We used a machine-learned model to estimate what the named method would give for every value below; these are not calculations or measurements. Some random noise has been added.

Question: For a complex of a substitutional Te impurity at the Sb site and a H interstitial defect (Te<sub>Sb</sub>–H<sub>i</sub>) in zinc-blende gallium antimonide, what is the association energy (energy released on pairing) for neutral defects in estimated HSE06? Answer: 0.4 eV.
The entry for the Ba-on-W substitution adjacent to Au at a site normally held by W in 1L WSe₂ records the estimated HSE06 defect binding energy (pair and separate parts all uncharged, positive means bound) as 1.2 eV.
The value we adopt for the estimated HSE06 pair binding energy for neutral pair from neutral constituents (isolated defects minus complex) of B on Zn's site next to P on S's site in zinc-blende ZnS (F-43m) is 3.2 eV.
For the binding energy for neutral defects (positive means attraction) of a defect pair of the Ti interstitial and the Pt interstitial (Tiᵢ–Ptᵢ) in 3C-GaP, estimated HSE06 yields about 1.22 eV.
Estimated binding energy for neutral pair from neutral constituents (> 0 is attractive) for a Sb-on-Be substitution complexed with an As-on-O substitution in wurtzite beryllia (estimated HSE06): 6.10 eV.
In the estimated HSE06 description of a pair made of Cl replacing P and Se replacing P (Cl<sub>P</sub>–Se<sub>P</sub>) in 3C-gallium monophosphide, the association energy (neutral defects, > 0 is attractive) is 0.0 eV.
If estimated HSE06 is used for a complex of a substitutional Co impurity at the Ge site and a Ge-site vacancy in α-quartz germanium dioxide, the resulting association energy (neutral defects, energy released on pairing) is 3.61 eV.
In this work, the binding energy (positive if they attract) (between neutral defects) for Ba on Ge's site next to Na on Ge's site in alpha-quartz GeO2 (P3121) at the estimated HSE06 level is 3.0 eV.
If you need the complex binding energy (neutral pair from neutral constituents, positive if bound) for the vacancy-Cr pair (V_N–Cr_N) in sinoite (Si₂N₂O), estimated HSE06 gives about 2.2 eV.
In estimated HSE06, the pair binding energy for neutral defects (energy released on pairing) associated with a Bi–Sb defect pair (Bi_La–Sb_O) in hexagonal La2O3 (P-3m1, no. 164) is 2.7 eV.
With the estimated HSE06 functional, the pairing energy (energy cost of separating the pair) for neutral pair from neutral constituents for Ga-site Mg next to a Na interstitial defect in zincblende GaP works out to about 2.6 eV.
With the estimated HSE06 functional, the binding energy E_b (neutral defects, > 0 is attractive) for a complex of an interstitial hafnium atom and an interstitial fluorine atom in zinc blende ZnSe works out to 3.0 eV.
As for the As_O-Crᵢ complex in rhombohedral lanthanum aluminium oxide (R3̄c), the binding energy (positive if they attract) (between neutral defects) with estimated HSE06 comes out at about 4.5 eV.
Turning to the complex formed by hafnium at an interstitial site and beryllium incorporated on the gallium sublattice in wurtzite GaN (P6_3mc, No. 186), the estimated HSE06 binding energy of the complex (neutral defects, energy cost of separating the pair) amounts to 4.6 eV.
We report the estimated HSE06 binding energy of the complex for neutral defects (isolated defects minus complex) for substitutional Ag next to substitutional Nb (AgC–NbC) in diamond (C) as about 3.3 eV.
